Estimated by a model fitted to DFT

[ML-estimated r²SCAN+rVV10] P4/mmm CuAu(001) on F-43m NiMnSb(110): W_sep = 2.66 J/m²
[ML-estimated r²SCAN+rVV10] Pm-3m HoTl(100) on R-3c LaCuO3(01-12): W_sep = 6.57 J/m²